Approximate values: calculated results with some random noise added.

For Ba on Hf's site next to Ca on Hf's site in monoclinic HfO2 (P21/c) (remark: the host may rearrange around Ba_Hf–Ca_Hf(-2)), the metastable (−2/−3) defect level above the top of the valence band expected from approximate r2SCAN is about 1.41 eV.
For N on O's site next to interstitial Ga in beta-Ga2O3 (C2/m), the pair binding energy (E_F at midgap, positive = bound) expected from approximate HSE06 is 2.23 eV.
Note on Ge on Al's site next to S on N's site in wurtzite AlN (P63mc): (+2/0) defect level above the top of the valence band with approximate PBE0 is about 4.33 eV.
Here the Schottky barrier height for holes for monoclinic Ti8Se3 (001) deposited on cubic SiGe (110) (remark: this method failed a lab check: a barrier's change between two metals on one substrate) is given by approximate r2SCAN+rVV10 with HSE06 band edges as about 0.2 eV.
With approximate HSE06, the interfacial segregation energy (Ge bulk reference) for Ga in place of Ge or Si at the interface of Ge on Si(001) (1.69×10¹⁴ per cm²) is about 0.11 eV.
For tetragonal K2PdCl4 (001) deposited on cubic K2PtCl6 (100), the approximate r2SCAN+rVV10 with HSE06 band edges band offset VBM(K2PdCl4) − VBM(K2PtCl6) is about 0.99 eV.
Approximate r2SCAN predicts the formation energy of a vacancy for migration of the Ti_Ru–V_Ru pair in Ru to be 3.10 eV.
For the ΔE (substituting for Ge in bulk Si0.5Ge0.5, relative to the main interface site) of Si0.5Ge0.5 on (001) Si with Be substitution for either Ge or Si at the interface (at a coverage of 1.69 × 10¹⁴ atoms cm⁻²) (remark: the alloy is an ordered stand-in), approximate r2SCAN yields 0.0 eV.
Based on approximate HSE06, the migration barrier E_m in the [0 0 1] direction for Pd migration by the interstitial mechanism in SiO2 (P3221, α-quartz, charge +1, unpaired electrons: 1) is estimated at about 0.52 eV.
Approximate r2SCAN puts the metastable (+3/+2) defect level above the top of the valence band for substitutional Zr on the In site adjacent to substitutional C on the O site (Zr_In–C_O) in bixbyite In2O3 (#206) (remark: C_O–Zr_In(+2) has rearranged away from the named sites) at 0.9 eV.
Property: band offset VBM(In2Se3-oct) − VBM(In2Se3-tet); system: an In2Se3-tet/In2Se3-oct van der Waals heterostructure (remark: unreliable, as it has next to no gap; this method failed a lab check: barrier for holes); approximate r2SCAN+rVV10 with HSE06 band edges value: about -1.0 eV.
Estimated GB segregation energy E_seg per defect for a Σ7(123) rhodium grain boundary containing an interstitial fluorine impurity at site 1 (approximate r2SCAN (VASP, on a learned potential's structure, cutoff ev: 450, mesh ang: 32, semicore: True)): about -1.4 eV.
In this work, the pair binding energy ((C_O-C_Si)× from C_O× + C_Si×, positive = bound) for substitutional C on the Si site adjacent to substitutional C on the O site (C_Si–C_O) in α-quartz SiO2 (#154) at the approximate PBE0 level is 2.45 eV.
For diffusion of interstitial Br in orthorhombic YF3 (#62, +1 charge state), the migration barrier E_m in the [0 1 0] direction expected from approximate HSE06 is 1.40 eV.
